Estimates, from a fitted model

# ML-estimated band gap [electron-volts]; ML-estimated thermal conductivity k [W/(cm K)]; ML-estimated dielectric constant; ML-estimated melting point [K]; ML-estimated thermal expansion coefficient α [10⁻⁶/K]
Sn0.12TePb0.88 is 0.19 0.016 436 1143 21
KBeCl2Br is 6.8 0.009 5.8 617 34
La1.8Y0.2O3 is 5.4 0.028 19.4 2356 10
GaMnO2 is 2.7 0.12 12.5 1744 10
Ga0.25Al0.75O2 is 6.0 0.09 8.3 1690 6.5
Sn3MoS6 is 1.1 0.015 29.8 1032 15
Hg0.94Sn0.06SeBr is 2.1 0.0042 18.7 639 27
Ge0.53TePb0.47 is 0.48 0.0075 36.4 822 15
Sr0.89Mg0.11Te (F-43m, No. 216) is 3.3 0.026 10.2 1840 15
Sr0.25Ca0.75CuN is 1.4 0.034 16.7 1385 13
K0.25Na0.75TlSe is 1.4 0.0050 22.4 830 30
CuSnSeF is 1.6 0.010 36.0 905 18
RbPPbO3.88N0.12 is 4.0 0.010 17.0 1059 21
AlSb(MoO4)2 is 2.6 0.029 13.4 1154 11
BaMn3Se4 is 2.0 0.015 12.4 1499 12
Ho0.5Dy0.5VO4 is 3.6 0.064 11.3 1995 4.7
Sn0.8Ge0.2S2 is 2.7 0.020 10.5 984 11
Tm1.52Gd2.48SiTe4O4 (C2/m, No. 12) is 1.3 0.015 18.9 1698 13
Zn0.72Cd0.28O is 2.6 0.13 8.9 1858 4.0
Cs3Sb1.42Bi0.58Br9 is 2.4 0.0026 13.4 938 34
Zn0.7Cd0.3V2O6 is 2.2 0.027 13.9 1166 9
Sr6Al4La14O33 is 5.2 0.018 24.8 2184 12
CsLiSe is 3.2 0.010 8.6 1061 31
Pr0.15Ce0.85Br3 is 3.7 0.0068 9.5 1016 22